AgSbO3/SrZrxSn1−xO3 (x = 0.25) interface, strained to AgTa0.75Nb0.25O3 (001) by an ML model of a dielectric-dependent hybrid + spin-orbit coupling (remark: this method failed a lab check) => valence band offset of AgSbO3 with respect to SrZr0.25Sn0.75O3 1.22 eV
Ba0.5Pb0.5Zr0.5Ti0.5O3/KxNa1−xTaO3 (x = 0.5) interface, strained to KNbO3 (001) by an ML model of a dielectric-dependent hybrid + spin-orbit coupling (remark: this method failed a lab check) => valence band offset of Ba0.5Pb0.5Zr0.5Ti0.5O3 with respect to K0.5Na0.5TaO3 0.81 eV
PbHfxSn1−xO3 (x = 0.25)/KTaxNb1−xO3 (x = 0.25) interface, strained to KTaO3 (001) by an ML model of a dielectric-dependent hybrid + spin-orbit coupling (remark: this method failed a lab check) => valence band offset of PbHf0.25Sn0.75O3 with respect to KTa0.25Nb0.75O3 0.56 eV
Ba0.5Sr0.5Hf0.25Sn0.75O3/BaTixGe1−xO3 (x = 0.5) interface, strained to SrTiO3 (001) by an ML model of a dielectric-dependent hybrid + spin-orbit coupling (remark: this method failed a lab check) => valence band offset of Ba0.5Sr0.5Hf0.25Sn0.75O3 with respect to BaTi0.5Ge0.5O3 -0.77 eV
PbZr0.5Ti0.5O3/SrZr0.75Ti0.25O3 on KTaO3(001) by an ML model of a dielectric-dependent hybrid + spin-orbit coupling (remark: this method failed a lab check) => valence band offset of PbZr0.5Ti0.5O3 with respect to SrZr0.75Ti0.25O3 1.27 eV
β-(InxGa1−x)2O3 (x = 0.25)/β-Al1.25In0.25Ga0.5O3 interface, strained to β-Al1.5Ga0.5O3 (−201) by an ML model of a dielectric-dependent hybrid + spin-orbit coupling (remark: this method failed a lab check) => valence band offset of β-In0.5Ga1.5O3 with respect to β-Al1.25In0.25Ga0.5O3 0.47 eV
NaSbO3/CaHfO3 interface, strained to La0.5Y0.5Ga0.25Sc0.75O3 (001) by an ML model of a dielectric-dependent hybrid + spin-orbit coupling (remark: this method failed a lab check) => valence band offset of NaSbO3 with respect to CaHfO3 -0.40 eV
LaScO3/KTaO3 interface, strained to Ba0.5Ca0.5HfO3 (001) by an ML model of a dielectric-dependent hybrid + spin-orbit coupling (remark: this method failed a lab check) => valence band offset of LaScO3 with respect to KTaO3 -0.12 eV
β-Al0.75In0.25GaO3/β-AlGaO3 on β-Al1.5Ga0.5O3(−201) by an ML model of a dielectric-dependent hybrid + spin-orbit coupling (remark: this method failed a lab check) => valence band offset of β-Al0.75In0.25GaO3 with respect to β-AlGaO3 0.34 eV
BaTiO3/BaSnxGe1−xO3 (x = 0.5) interface, strained to SrTiO3 (001) by an ML model of a dielectric-dependent hybrid + spin-orbit coupling (remark: this method failed a lab check) => valence band offset of BaTiO3 with respect to BaSn0.5Ge0.5O3 0.48 eV
BiScO3/PbSnO3 interface, strained to PbSnO3 (001) by an ML model of a dielectric-dependent hybrid + spin-orbit coupling (remark: this method failed a lab check) => valence band offset of BiScO3 with respect to PbSnO3 0.08 eV
β-(InxGa1−x)2O3 (x = 0.25)/β-Ga2O3 interface, strained to β-Ga2O3 (001) by an ML model of a dielectric-dependent hybrid + spin-orbit coupling (remark: this method failed a lab check) => valence band offset of β-In0.5Ga1.5O3 with respect to β-Ga2O3 0.11 eV
La0.5Bi0.5Al0.5Lu0.5O3/CaZrO3 interface, strained to SrSnO3 (001) by an ML model of a dielectric-dependent hybrid + spin-orbit coupling (remark: this method failed a lab check) => valence band offset of La0.5Bi0.5Al0.5Lu0.5O3 with respect to CaZrO3 1.01 eV
BaTiO3/K0.5Ag0.5Ta0.5Nb0.5O3 on Ba0.5Pb0.5Hf0.75Sn0.25O3(001) by an ML model of a dielectric-dependent hybrid + spin-orbit coupling (remark: this method failed a lab check) => valence band offset of BaTiO3 with respect to K0.5Ag0.5Ta0.5Nb0.5O3 0.03 eV
β-Al1.5Ga0.5O3/β-Ga2O3 on β-Ga2O3(001) by an ML model of a dielectric-dependent hybrid + spin-orbit coupling (remark: this method failed a lab check) => valence band offset of β-Al1.5Ga0.5O3 with respect to β-Ga2O3 -0.26 eV
KxAg1−xNbO3 (x = 0.5)/SrxPb1−xTiO3 (x = 0.5) interface, strained to KSbO3 (001) by an ML model of a dielectric-dependent hybrid + spin-orbit coupling (remark: this method failed a lab check) => valence band offset of K0.5Ag0.5NbO3 with respect to Sr0.5Pb0.5TiO3 -0.63 eV
K0.5Na0.5Ta0.5Nb0.5O3/BaHfxTi1−xO3 (x = 0.25) interface, strained to NaTaPo3 (001) by an ML model of a dielectric-dependent hybrid + spin-orbit coupling (remark: this method failed a lab check) => valence band offset of K0.5Na0.5Ta0.5Nb0.5O3 with respect to BaHf0.25Ti0.75O3 0.01 eV
BaSnO3/AgTaO3 interface, strained to SrHfO3 (001) by an ML model of a dielectric-dependent hybrid + spin-orbit coupling (remark: this method failed a lab check) => valence band offset of BaSnO3 with respect to AgTaO3 -0.97 eV
PbTiO3/KNbO3 interface, strained to SrSnO3 (001) by an ML model of a dielectric-dependent hybrid + spin-orbit coupling (remark: this method failed a lab check) => valence band offset of PbTiO3 with respect to KNbO3 0.87 eV
CaHfxTi1−xO3 (x = 0.25)/PbTiO3 interface, strained to SrTiO3 (001) by an ML model of a dielectric-dependent hybrid + spin-orbit coupling (remark: this method failed a lab check) => valence band offset of CaHf0.25Ti0.75O3 with respect to PbTiO3 -1.34 eV
β-Al0.5In0.5GaO3/β-Al1.5Ga0.5O3 on β-Sc2O3(001) by an ML model of a dielectric-dependent hybrid + spin-orbit coupling (remark: this method failed a lab check) => valence band offset of β-Al0.5In0.5GaO3 with respect to β-Al1.5Ga0.5O3 0.49 eV
β-AlInxGa1−xO3 (x = 0.25)/β-Al0.25In0.5Ga1.25O3 interface, strained to β-Al0.25Ga1.75O3 (−201) by an ML model of a dielectric-dependent hybrid + spin-orbit coupling (remark: this method failed a lab check) => valence band offset of β-AlIn0.25Ga0.75O3 with respect to β-Al0.25In0.5Ga1.25O3 -0.44 eV
Sr0.5Ca0.5HfO3/Sr0.5Pb0.5Zr0.25Sn0.75O3 on BaSnO3(001) by an ML model of a dielectric-dependent hybrid + spin-orbit coupling (remark: this method failed a lab check) => valence band offset of Sr0.5Ca0.5HfO3 with respect to Sr0.5Pb0.5Zr0.25Sn0.75O3 -0.86 eV
PbTiO3/Sr0.5Pb0.5Sn0.75Ti0.25O3 interface, strained to BaTiO3 (001) by an ML model of a dielectric-dependent hybrid + spin-orbit coupling (remark: this method failed a lab check) => valence band offset of PbTiO3 with respect to Sr0.5Pb0.5Sn0.75Ti0.25O3 0.43 eV